Estimated by a model fitted to DFT

Calculations on a complex of Si-site Bi and C-site Sc in 4H-SiC (space group No. 186) with ML-predicted HSE06 yield an association energy (positive = bound) for Fermi energy at mid-gap of 1.15 eV.